Within ML-r2SCAN, Si4O5(201) surface (P42/nmc, no. 137) is found to have an E_ads(H) from r2SCAN of -0.63 eV.